Approximate values from a learned model for materials that may not exist

At the ML-RPBE level, the monoclinic Na₃Ba₂K₃Te₆(100) surface (space group C2, no. 5) shows an adsorption energy of H by RPBE of 0.54 eV.